Note: every value here is a machine-learned estimate of the named method's result; none was calculated or measured. Some random noise has been added.

Our surrogate r2SCAN meta-GGA estimate of the dopant segregation energy (best interface site relative to the semiconductor interior, negative if the interface is preferred) for an interface between HfO1.22N0.52 and SiGe(001) containing an extra vanadium atom between lattice sites (remark: an idealized interface; a learned potential made the glass) is about -1.4 eV.
In surrogate r2SCAN meta-GGA, the minimum segregation energy (interface minus semiconductor interior, at the most favourable site) associated with one Mg atom in place of a host Si atom at the interface of Si(001) with an overlayer of TaC (remark: an idealized interface) is -3.3 eV.
Within surrogate HSE06 hybrid DFT, the pair binding energy for neutral defects (positive if bound) for a nearest-neighbor Pt_Si–Co_Si pair in silicon-I comes to 0.4 eV.
For the binding energy (cost of moving the two defects far apart, all species neutral) of an adsorbed W atom captured by the Te vacancy in single-layer MoTe2, surrogate HSE06 hybrid DFT yields 1.00 eV.
The surrogate HSE06 hybrid DFT binding energy (positive if they attract) (between neutral defects) for Au replacing Si adjacent to As replacing Si (AuSi–AsSi) in zinc-blende Si₀.₅Ge₀.₅ (ordered mixed crystal) is 1.3 eV.
Next is Ni at an interstitial site at the Si(110) face beneath a layer of Er (remark: an idealized interface), where surrogate r2SCAN meta-GGA puts the segregation energy (energy change on moving the dopant from inside the semiconductor to its most stable interface site) at about -2.0 eV.
Note that the surrogate HSE06 hybrid DFT association energy (neutral pair from neutral constituents, > 0 is attractive) for a pair made of the Mo interstitial and the Na interstitial in antiferrodistortive O₃SrTi is 1.1 eV.
Checked the surrogate HSE06 hybrid DFT binding energy (neutral pair from neutral constituents, energy cost of separating the pair) for Co on In's site next to interstitial Nb in bixbyite In2O3 (Ia-3) and got about 2.84 eV.
The surrogate HSE06 hybrid DFT binding energy E_b (neutral defects, energy released on pairing) for a hydrogen–strontium defect pair (H_{C}–Sr_{Si}) in 4H-SiC (#186) is 3.3 eV.
The short answer is that the surrogate r2SCAN+rVV10 work of separation for Nb(110) on Ti-ended Ti5Si3(0001) with a sheet density of 3.5e14 Mn atoms per cm² where the two meet (remark: this method has passed no lab check, and failed one on pairs that react) is 3.88 J/m2.
Surrogate r2SCAN meta-GGA predicts the work of adhesion (energy per area to part the interface into relaxed surfaces, leaving the impurity where the energy is lower) for a film of Ni(111) on baddeleyite-type HfO2(001) with 1.3e15 atoms/cm² of S at the interface (remark: not checked against measurements) to be 0.1 J/m2.
We consider the vanadium interstitial at the YGa2/Si(001) interface (remark: an idealized interface), for which the surrogate r2SCAN meta-GGA dopant segregation energy (positive if the dopant prefers the semiconductor interior to every interface site) is -2.1 eV.
If surrogate HSE06 hybrid DFT is used for substitutional tungsten paired with the cobalt interstitial in germanium, the resulting binding energy (positive if they attract) (between neutral defects) is 1.6 eV.
The table lists the surrogate r2SCAN meta-GGA segregation energy per atom (most stable interface position minus a position inside the semiconductor) for the P-on-Si substitution in the interfacial region of Ta2B/Si(001) (remark: an idealized interface) as about -0.7 eV.
Our surrogate HSE06 hybrid DFT estimate of the binding energy of the complex for neutral defects (positive means attraction) for an Ag interstitial defect paired with a Cr interstitial defect in ZnGaInO4 (P2/m, monoclinic, ordered alloy structure) is 0.5 eV.
The value we adopt for the surrogate HSE06 hybrid DFT binding energy (positive if they attract) (between neutral defects) of Sb on B's site next to interstitial Al in BN (F-43m) is -0.5 eV.
The surrogate HSE06 hybrid DFT functional places the binding energy Eb (positive means attraction) for neutral defects for Br on Si's site next to Pt on Ge's site in zinc-blende SiGe (F-43m, an ordered alloy) at 1.6 eV.
With surrogate r2SCAN meta-GGA, the segregation energy for Bi on a host lattice site at the Si(001) face beneath a layer of Sc0.8Y0.2O1.5 (remark: an idealized interface; a learned potential made the glass) is -0.6 eV.
